Estimated by a model fitted to DFT

Within ML-estimated r2SCAN+rVV10, P63/mmc NiAs(10-11) on P63mc InN(10-10) (remark: this method failed a lab check: work of separation) is found to have an interfacial work of separation of 2.22 J/m².

Al(100) (Fm3̄m) on a BaCu₂S₂(100) (Pnma) substrate was studied in ML-estimated r2SCAN+rVV10 (remark: this method failed a lab check: work of separation), where its interfacial work of separation equals 1.74 J/m².

PrMg(110) (Pm3̄m) on a Na(110) (Im3̄m) substrate was studied in ML-estimated r2SCAN+rVV10, where its interfacial work of separation equals 0.77 J/m².

Within ML-estimated r2SCAN+rVV10, Im-3m Mo(100) on Fd-3m LaNi2(110) is found to have an interfacial work of separation of 3.67 J/m².